Estimates, from a fitted model

Columns: ML-estimated band-gap energy [electron-volts]; ML-estimated thermal conductivity κ [W/m·K]
GaSbTe$_{0.003}$ | 0.70 27.8
RbSb(SO$_4$)$_2$ | 4.6 1.49
ScAgS$_2$ | 2.1 1.37
Cd$_{0.75}$Ni$_{0.25}$O | 2.1 5.4
RbZn$_2$BBr$_{0.6}$Cl$_{1.4}$O$_3$ | 6.1 1.78
In$_2$Te$_{0.1}$O$_{2.9}$ | 3.0 6.5
KB5Sn0.04Pb0.96O9 | 3.1 2.60
Gd$_2$WS$_6$ (No. 15) | 1.7 1.76
RbAsCd | 0.42 2.14
CuCe2O1.8S0.2N2 | 1.5 4.56
Y$_2$NbGaSe$_3$S$_4$ | 1.3 0.96
Cs2PbF6 | 5.3 1.17
Ag$_2$CaGe$_{0.7}$Si$_{0.3}$Se$_4$ | 1.5 0.403
Cs2NaLaF6 | 9.4 0.96
RbMgSb | 1.0 3.01
Al4GaScSe9 | 2.4 1.08
FeIn$_2$BaS$_5$ | 1.4 0.95
RbSmCdS$_3$ | 3.1 1.26
KHf$_6$CCl$_{15}$ | 1.4 1.21
W$_{0.4}$Mo$_{0.6}$O$_3$ | 2.7 4.29
Zn$_{0.9466}$Fe$_{0.0394}$Sb$_{0.259}$Te$_{0.755}$ (No. 216) | 1.5 3.58
TbCuO$_2$ (No. 166) | 3.3 5.8
Ba$_3$LaYSe$_6$ | 2.2 0.74
AuP$_2$ | 1.0 2.69